compound  functional  remark  conduction-band offset ΔEc (barrier for electrons) [eV]
BLaO3–GaN interface  ML-r2SCAN with hybrid band edges  a learned potential made the glass; this method failed a lab check  2.64